Properties predicted by machine learning

compound, space group, case, functional, remark, result
Ni3Si/InGaP2(110) stack, -, -, ML-r2SCAN with HSE06 band edges, this method failed a lab check, electron barrier 0.78 eV
WN/Ga2AsP(001) stack, -, -, ML-r2SCAN with HSE06 band edges, this method failed a lab check, electron barrier 0.90 eV
hexagonal Sc6MoBi2, "P-62m, #189", -, ML-r2SCAN meta-GGA, -, formation energy -0.44 eV/atom
amorphous Si85Nb15 oxide, -, -, an ML model of a learned potential, -, density 2.48 g/cm³
ZnCu2Sn, P63/mmc, -, ML-DFT (PBEsol), -, bulk modulus 107 GPa
monoclinic SmLiS2, "P2_1, #4", -, ML-r2SCAN meta-GGA, 4f levels left out, predicted band gap 2.32 eV
cubic gold, "Fm-3m, #225", dilute Co dopant, ML-r2SCAN meta-GGA, -, heat of solution from its element 0.64 eV
Pd with Zn in solid solution (600 K), -, -, ML-r2SCAN meta-GGA, -, free energy of segregation to grain boundaries -0.11 eV
monoclinic scandium borate, "P2_1, #4", -, ML-HSE06 hybrid DFT, -, predicted band gap 6.13 eV
rhombohedral Sb2Te3(0001) covered by cubic SrS(100), -, -, ML-r2SCAN+rVV10, this method failed a lab check, work of separation 0.33 J/m²
hexagonal Tm(0001) contact on cubic CaTe(100), -, -, ML-r2SCAN+rVV10 with HSE06 band edges, this method failed a lab check; 4f levels left out, electron barrier 0.09 eV
TiSiAgBi8F11, Pmm2, -, ML-HSE06 hybrid DFT, -, predicted band gap 0.18 eV
cubic LaZr6V2Pd2Rh4, "P-43m, #215", (110) facet, ML-r2SCAN+rVV10, -, surface energy 1.90 J/m2
Mg(0001)/N-terminated ε-TaN-type TaN(11−21) stack, -, -, ML-r2SCAN+rVV10, this method failed a lab check, work of separation 2.10 J/m²
cubic La15Sc5Te16Au4, "Fm-3m, #225", -, ML-r2SCAN meta-GGA, -, shear modulus 26.3 GPa
orthorhombic GeNb8O14, "Pbam, #55", "neutral vacant Nb site, in the niobium-rich limit", ML-r2SCAN meta-GGA, -, formation energy 3.37 eV
W(110)/NaCl(110) stack, -, -, ML-r2SCAN+rVV10 with HSE06 band edges, -, electron barrier 2.11 eV
filled β-Mn-type Mo3Re2C, -, -, ML-r2SCAN meta-GGA, -, bulk modulus 315 GPa
"fcc Pt(100) contact on cubic NaCl(110), fit 3", -, -, ML-r2SCAN+rVV10 with HSE06 band edges, this method failed a lab check, electron barrier 2.83 eV
tetragonal Ba2ZnN2, "I4/mmm, #139", substitutional Y on the Ba site, ML-HSE06 hybrid DFT, further charges may be stable, transition level above valence band (+1/0) 1.27 eV
cubic Bi3TaO, "Pm-3m, #221", (110) facet, ML-r2SCAN meta-GGA, -, work function 3.92 eV
trigonal LiBaLaBr6, "P-31c, #163", -, ML-HSE06 hybrid DFT, without LO-TO splitting, highest zone-center phonon 233 cm-1
tetragonal BaSe3(100)/cubic Si(111) interface, -, -, ML-r2SCAN+rVV10 with HSE06 band edges, -, valence offset (film less substrate) -0.62 eV
junction between LaScO3 and Y0.5La0.5ScO3 grown on SrHfO3(001), -, -, an ML model of a dielectric-dependent hybrid with spin–orbit coupling, this method failed a lab check, hole barrier from the first layer into the second -0.02 eV
hexagonal CsErSe2, "P6_3/mmc, #194", "migration of the Cs interstitial, ion charge: 1, path: the easiest", ML-HSE06 on a learned potential's paths, -, migration barrier 0.15 eV
monoclinic SrHo2NiO5, "C2/c, #15", -, ML-r2SCAN+U, without LO-TO splitting, highest zone-center phonon 697 cm-1
TiNb2C2, Immm, -, ML-r2SCAN meta-GGA, without LO-TO splitting, highest zone-center phonon 672 cm-1
triclinic CsGaSi2TeAs2, "P-1, #2", Te-on-Si antisite, ML-HSE06 hybrid DFT, further charges may be stable, transition level above valence band (0/-1) 1.24 eV
trigonal Mg4B4O, "P-3m1, #164", -, ML-HSE06 hybrid DFT, -, predicted band gap 0.00 eV
monoclinic Y2MnCoSi2, "P2_1/m, #11", -, ML-r2SCAN meta-GGA, -, formation energy -0.65 eV/atom
As27Ge31Se37Te5 glass, -, -, ML-r2SCAN+D3, a learned potential made the glass, formation energy -0.04 eV/atom
rhombohedral MoSi2N4, "R3m, #160", Mo self-interstitial, ML-r2SCAN with HSE06 band edges, further charges may be stable, transition level above valence band (+1/0) 1.88 eV